{"compound": "junction between K₀.₅Ag₀.₅TaO₃ and NaTa₀.₂₅Sb₀.₇₅O₃ on PbTiO₃(001)", "method": "an ML model of a dielectric-dependent hybrid + SOC", "remark": "this method failed a lab check", "VBM of K₀.₅Ag₀.₅TaO₃ relative to NaTa₀.₂₅Sb₀.₇₅O₃ [eV]": 0.8}
{"compound": "β-Al1.25Ga0.75O3/β-In0.25Ga1.75O3 on β-Al0.25In0.25Ga1.5O3(001)", "method": "an ML model of a dielectric-dependent hybrid + SOC", "remark": "this method failed a lab check", "VBM of β-Al₁.₂₅Ga₀.₇₅O₃ relative to β-In₀.₂₅Ga₁.₇₅O₃ [eV]": -0.2}
{"compound": "junction between PbSnO₃ and CaZrO₃ on NdScO₃(001)", "method": "an ML model of a dielectric-dependent hybrid + SOC", "remark": "this method failed a lab check", "VBM of PbSnO₃ relative to CaZrO₃ [eV]": 0.9}
{"compound": "junction between Sr₀.₅Ca₀.₅TiO₃ and LaAlO₃ on BaZrO₃(001)", "method": "an ML model of a dielectric-dependent hybrid + SOC", "remark": "this method failed a lab check", "VBM of Sr₀.₅Ca₀.₅TiO₃ relative to LaAlO₃ [eV]": 0.3}